# ML estimates for real and hypothetical materials (not calculations)

When Rb8Bi2Te [Immm] is calculated with ML-r²SCAN with spin–orbit coupling, the spin-splitting coefficient α for conduction electrons is 0.0000 eV Å.
When O15H9I2N [P-1] is calculated with ML-r²SCAN with spin–orbit coupling, the spin-splitting coefficient α for conduction electrons is 0.0000 eV Å.
When LaPaHfS6 [P-31c] is calculated with ML-r²SCAN with spin–orbit coupling, the spin-splitting coefficient α for conduction electrons is 0.0000 eV Å.
We ran ML-r²SCAN with spin–orbit coupling on Ag3PbCd2F9 [P-3m1] and found that its spin-splitting coefficient α for conduction electrons is 0.0000 eV Å.
We ran ML-r²SCAN with spin–orbit coupling on La2NI3 [C2/m] and found that its spin-splitting coefficient α for conduction electrons is 0.0000 eV Å.
When Cs2NiPtH6 [P2] is calculated with ML-r²SCAN with spin–orbit coupling, the spin-splitting coefficient α for conduction electrons is 0.1550 eV Å.
We ran ML-r²SCAN with spin–orbit coupling on Cs2CdFe(CN)6 [Fm-3m] and found that its spin-splitting coefficient α for conduction electrons is 0.0000 eV Å.
When MoO2F2 [Pmc21] is calculated with ML-r²SCAN with spin–orbit coupling, the spin-splitting coefficient α for conduction electrons is 0.2085 eV Å.
When ZnSr5O6 [R3] is calculated with ML-r²SCAN with spin–orbit coupling, the spin-splitting coefficient α for conduction electrons is 0.0480 eV Å.
When B3H21C3NO2 [Fmm2] is calculated with ML-r²SCAN with spin–orbit coupling, the spin-splitting coefficient α for conduction electrons is 0.0049 eV Å.
We ran ML-r²SCAN with spin–orbit coupling on Li2PbPuSe4 [P2/m] and found that its spin-splitting coefficient α for conduction electrons is 0.0000 eV Å.
When CuAuI4 [C2/c] is calculated with ML-r²SCAN with spin–orbit coupling, the spin-splitting coefficient α for conduction electrons is 0.0000 eV Å.
When BaSrIrTaO6 [F-43m] is calculated with ML-r²SCAN with spin–orbit coupling, the spin-splitting coefficient α for conduction electrons is 0.0192 eV Å.
When Ca4AsBr5 [C2/m] is calculated with ML-r²SCAN with spin–orbit coupling, the spin-splitting coefficient α for conduction electrons is 0.0000 eV Å.
We ran ML-r²SCAN with spin–orbit coupling on Y2HfCu2As2Se3S5 [C2/m] and found that its spin-splitting coefficient α for conduction electrons is 0.0000 eV Å.
When S7H19CoN12 [P-1] is calculated with ML-r²SCAN with spin–orbit coupling, the spin-splitting coefficient α for conduction electrons is 0.0000 eV Å.
We ran ML-r²SCAN with spin–orbit coupling on KCuBr6 [P-1] and found that its spin-splitting coefficient α for conduction electrons is 0.0000 eV Å.
We ran ML-r²SCAN with spin–orbit coupling on Ba3SbYO3 [P63/mmc] and found that its spin-splitting coefficient α for conduction electrons is 0.0000 eV Å.
When B2(O2)F2 [P21/c] is calculated with ML-r²SCAN with spin–orbit coupling, the spin-splitting coefficient α for conduction electrons is 0.0000 eV Å.
We ran ML-r²SCAN with spin–orbit coupling on AcRhF7 [P21] and found that its spin-splitting coefficient α for conduction electrons is 0.0594 eV Å.
When NaIn2SbO6 [R3] is calculated with ML-r²SCAN with spin–orbit coupling, the spin-splitting coefficient α for conduction electrons is 0.0476 eV Å.
We ran ML-r²SCAN with spin–orbit coupling on Na6H5F [C2/m] and found that its spin-splitting coefficient α for conduction electrons is 0.0000 eV Å.
We ran ML-r²SCAN with spin–orbit coupling on NaPtAlO4 [Imma] and found that its spin-splitting coefficient α for conduction electrons is 0.0000 eV Å.
We ran ML-r²SCAN with spin–orbit coupling on Rb2PdBr4 [P4/mmm] and found that its spin-splitting coefficient α for conduction electrons is 0.0000 eV Å.